# A fitted model's guesses (not simulated directly)

P63/mmc InSe(0001) on Fm-3m LuS(100) was studied in ML-r²SCAN+rVV10 (remark: this method failed a lab check), where its interfacial work of separation equals 1.0 J m⁻².

Within ML-r²SCAN+rVV10, BaF2(110) on Bi2GeO5(110) (remark: this method failed a lab check) is found to have an interfacial work of separation of 0.7 J m⁻².

P-3m1 CaO2H2(0001) on Pmc21 InGaN2(010) [wurtzite (10-10)] was studied in ML-r²SCAN+rVV10 (remark: this method failed a lab check), where its interfacial work of separation equals 0.9 J m⁻².

YScO3(100) on In2S3(001) was studied in ML-r²SCAN+rVV10 (remark: this method failed a lab check), where its interfacial work of separation equals 1.0 J m⁻².

P42/mnm MgF2(110) on Ia-3 Dy2O3(110) was studied in ML-r²SCAN+rVV10 (remark: this method failed a lab check), where its interfacial work of separation equals 1.1 J m⁻².

Fm-3m SrF2(110) on Pnma YScO3(100) was studied in ML-r²SCAN+rVV10 (remark: this method failed a lab check), where its interfacial work of separation equals 1.1 J m⁻².

Within ML-r²SCAN+rVV10, Ag3Sn(001) on Ta3N5(001) (remark: this method failed a lab check) is found to have an interfacial work of separation of 1.2 J m⁻².

Within ML-r²SCAN+rVV10, Fd-3m La2Zr2O7(110) on Ama2 Sr2GeSe4(010), fit 3 (remark: this method failed a lab check) is found to have an interfacial work of separation of 0.7 J m⁻².

BeSe(110) on BaZrO3(110) was studied in ML-r²SCAN+rVV10 (remark: this method failed a lab check), where its interfacial work of separation equals 1.4 J m⁻².

Within ML-r²SCAN+rVV10, Fm-3m Au(111) on Fddd RuAl2(111), fit 3 (remark: this method failed a lab check) is found to have an interfacial work of separation of 2.6 J m⁻².

Ba4Sb2O(001) on Sr3SnO(110), fit 3 was studied in ML-r²SCAN+rVV10 (remark: this method failed a lab check), where its interfacial work of separation equals 0.7 J m⁻².

TiAl(001) on rhombohedral InSe(0001) was studied in ML-r²SCAN+rVV10 (remark: this method failed a lab check), where its interfacial work of separation equals 2.5 J m⁻².